* Ga$_{2}$Be$_{5}$Si$_{6}$CN$_{12}$ (Fmm2): ML-r²SCAN vibrational free energy F$_{vib}$ at T = 100 K 111.3 meV per atom
* AlFeY$_{2}$O$_{6}$ (R$\bar{3}$): ML-r2SCAN+U vibrational free energy F$_{vib}$ at T = 100 K 66.3 meV per atom
* Ti7SnC8 (Fm-3m): ML-r²SCAN vibrational free energy F$_{vib}$ at T = 100 K 77.3 meV per atom
* Rb$_{2}$O$_{2}$Ag$_{2}$SCl$_{4}$ (C2): ML-r²SCAN vibrational free energy F$_{vib}$ at T = 100 K 28.3 meV per atom
* Ge$_{3}$As$_{4}$ (P$\bar{4}$3m): ML-r²SCAN vibrational free energy F$_{vib}$ at T = 100 K 26.8 meV per atom
* BaPtAs$_{2}$O$_{8}$ (C2/m): ML-r²SCAN vibrational free energy F$_{vib}$ at T = 100 K 70.4 meV per atom
* Hf$_{3}$Zn$_{3}$TePd$_{2}$O$_{14}$ (P2$_{1}$/c): ML-r2SCAN+U vibrational free energy F$_{vib}$ at T = 100 K 62.7 meV per atom
* Cs₃H₅Zn (I4/mcm, no. 140): ML-r²SCAN vibrational free energy F$_{vib}$ at T = 100 K 78.8 meV per atom
* GaNiY$_{3}$S$_{7}$ (P6$_{3}$): ML-r²SCAN vibrational free energy F$_{vib}$ at T = 100 K 34.9 meV per atom
* Er2SeSO (Pmmn): ML-r²SCAN vibrational free energy F$_{vib}$ at T = 100 K 34.5 meV per atom
* HgNdCsTe$_{3}$ (Cmcm): ML-r2SCAN+rVV10 vibrational free energy F$_{vib}$ at T = 100 K 2.5 meV per atom
* Co$_{4}$AsPO$_{10}$ (Pc): ML-r2SCAN+U vibrational free energy F$_{vib}$ at T = 100 K 77.5 meV per atom
* Ni$_{2}$HfB$_{2}$C (I4/mmm): ML-r²SCAN vibrational free energy F$_{vib}$ at T = 100 K 70.0 meV per atom
* TiMnCa$_{3}$O$_{7}$ (I4mm): ML-r2SCAN+U vibrational free energy F$_{vib}$ at T = 100 K 62.8 meV per atom
* NdCrO$_{5}$H (P2$_{1}$/c): ML-r²SCAN vibrational free energy F$_{vib}$ at T = 100 K 99.2 meV per atom
* Tb$_{4}$Na$_{5}$Si$_{4}$O$_{16}$F (I$\bar{4}$): ML-r²SCAN vibrational free energy F$_{vib}$ at T = 100 K 70.3 meV per atom
* Cu$_{6}$Ca$_{3}$Sr$_{2}$BaO$_{12}$ (P3): ML-r²SCAN vibrational free energy F$_{vib}$ at T = 100 K 50.1 meV per atom
* double perovskite LuSr$_{2}$SbO$_{6}$ (P2$_{1}$/c): ML-r²SCAN vibrational free energy F$_{vib}$ at T = 100 K 55.4 meV per atom
* AgCaPO$_{4}$ (Pnma): ML-r²SCAN vibrational free energy F$_{vib}$ at T = 100 K 73.0 meV per atom
* PrY15O24 (C2): ML-r²SCAN vibrational free energy F$_{vib}$ at T = 100 K 57.8 meV per atom
* CeNa$_{3}$Sb$_{2}$ (P$\bar{3}$m1): ML-r²SCAN vibrational free energy F$_{vib}$ at T = 100 K 15.3 meV per atom
* europium(III) arsenate (I4$_{1}$/a): ML-r²SCAN vibrational free energy F$_{vib}$ at T = 100 K 68.7 meV per atom
* Ba3In2P4 (C2/c): ML-r2SCAN+rVV10 vibrational free energy F$_{vib}$ at T = 100 K 21.7 meV per atom
* Hf$_{3}$Al$_{4}$Si$_{3}$Ge$_{3}$Ru$_{3}$ (Pnma): ML-r²SCAN vibrational free energy F$_{vib}$ at T = 100 K 38.3 meV per atom
* CaSr$_{2}$C$_{6}$O$_{6}$Br$_{6}$ (R$\bar{3}$): ML-r²SCAN vibrational free energy F$_{vib}$ at T = 100 K 76.8 meV per atom
* Nd$_{2}$LiHO$_{3}$ (Immm): ML-r²SCAN vibrational free energy F$_{vib}$ at T = 100 K 74.4 meV per atom
* PBr (C2/m): ML-r2SCAN+rVV10 vibrational free energy F$_{vib}$ at T = 100 K 30.6 meV per atom
* Hg$_{2}$GeO$_{4}$ (P2$_{1}$/m): ML-r2SCAN+rVV10 vibrational free energy F$_{vib}$ at T = 100 K 52.7 meV per atom
* neodymium disulfide (P2$_{1}$/c): ML-r2SCAN+rVV10 vibrational free energy F$_{vib}$ at T = 100 K 32.5 meV per atom
* YGaO3 (P63/mmc): ML-r2SCAN+U vibrational free energy F$_{vib}$ at T = 100 K 63.4 meV per atom
* copper(II) molybdate (C2/m): ML-r2SCAN+U vibrational free energy F$_{vib}$ at T = 100 K 68.5 meV per atom
* Sc6Ga6Ni2Au (P63/mmc): ML-r²SCAN vibrational free energy F$_{vib}$ at T = 100 K 26.6 meV per atom